Sc in Pt at 900 K
functional: ML-DFT (r2SCAN)
free energy of segregation to grain boundaries: -0.11 eV

Sc in Cu at 450 K
functional: ML-DFT (r2SCAN)
free energy of segregation to grain boundaries: -0.86 eV

S in Pt at 400 K
functional: ML-DFT (r2SCAN)
free energy of segregation to grain boundaries: -1.29 eV

Rh in Co at 500 K
functional: ML-DFT (r2SCAN)
free energy of segregation to grain boundaries: -0.24 eV

Be-doped Pt at 400 K
functional: ML-DFT (r2SCAN)
free energy of segregation to grain boundaries: -0.42 eV

Ge-doped Cu at 800 K
functional: ML-DFT (r2SCAN)
free energy of segregation to grain boundaries: -0.38 eV

Bi-doped W at 650 K
functional: ML-DFT (r2SCAN)
free energy of segregation to grain boundaries: -2.33 eV

C-doped Al at 450 K
functional: ML-DFT (r2SCAN)
free energy of segregation to grain boundaries: -0.51 eV

Hg-doped Pd at 600 K
functional: ML-DFT (r2SCAN)
free energy of segregation to grain boundaries: -0.23 eV

Mn-doped Ni at 800 K
functional: ML-DFT (r2SCAN)
free energy of segregation to grain boundaries: -0.21 eV

Rh solute in hcp Co at 650 K
functional: ML-DFT (r2SCAN)
free energy of segregation to grain boundaries: -0.18 eV

Be-doped Ir at 450 K
functional: ML-DFT (r2SCAN)
free energy of segregation to grain boundaries: -0.69 eV

Be-doped Cu at 850 K
functional: ML-DFT (r2SCAN)
free energy of segregation to grain boundaries: -0.40 eV

Sb in Ag at 550 K
functional: ML-DFT (r2SCAN)
free energy of segregation to grain boundaries: -0.17 eV

Rh in Ni at 550 K
functional: ML-DFT (r2SCAN)
free energy of segregation to grain boundaries: -0.25 eV

Hf-doped Pt at 700 K
functional: ML-DFT (r2SCAN)
free energy of segregation to grain boundaries: -0.04 eV

Pb-doped Ti at 750 K
functional: ML-DFT (r2SCAN)
free energy of segregation to grain boundaries: -0.34 eV

Bi-doped Cu at 450 K
functional: ML-DFT (r2SCAN)
free energy of segregation to grain boundaries: -1.05 eV

I-doped Cu at 600 K
functional: ML-DFT (r2SCAN)
free energy of segregation to grain boundaries: -1.28 eV

Li in Cu at 650 K
functional: ML-DFT (r2SCAN)
free energy of segregation to grain boundaries: -0.24 eV

Pb-doped Pd at 450 K
functional: ML-DFT (r2SCAN)
free energy of segregation to grain boundaries: -0.36 eV

K-doped Ni at 800 K
functional: ML-DFT (r2SCAN)
free energy of segregation to grain boundaries: -1.98 eV

Ca in Co at 500 K
functional: ML-DFT (r2SCAN)
free energy of segregation to grain boundaries: -1.50 eV

Rh-doped Cu at 650 K
functional: ML-DFT (r2SCAN)
free energy of segregation to grain boundaries: -0.13 eV